Estimates, from a fitted model

Columns: ML-estimated elastic constant C11 [GPa]; ML-estimated volume per atom [Å³/atom]
rhombohedral Ca0.08B1.92O3 (R-3c) 162, 10.0
MnCrNi 185, 12.5
Ni9Y2Ca 186, 14.6
Se0.9Y0.1 38.7, 27
NbTiC 333, 13.4
Sr3HoSI3F4 77, 24
BiTb2 101, 29
MoIV 137, 21
PbCd0.2Ta0.8O3 163, 14.0
SrGe2P2 124, 23
NaFe0.4Ga0.6O2 121, 13.3
CaCsSb3Cl18 16.8, 31
Pb0.25Ba0.75I2 32.0, 44
cubic Mn4B6SeO12 (I-43m) 267, 10.1
FeNaBr3 32.2, 26
H1.2Hf0.8 225, 9.9